Ga3N2O2F11 (space group C2/m) was studied in ML-r2SCAN+rVV10, where its gap slope with pressure equals 15 meV/GPa. Within ML-r2SCAN+rVV10, C6H6N2O3 (space group P-1) is found to have a gap slope with pressure of -97 meV/GPa. Within ML-DFT (r2SCAN), ScS2O7 (space group P-1) is found to have a gap slope with pressure of 49 meV/GPa. Within ML-DFT (r2SCAN), Ba7SrTi8O24 (space group R3m) is found to have a gap slope with pressure of 2 meV/GPa.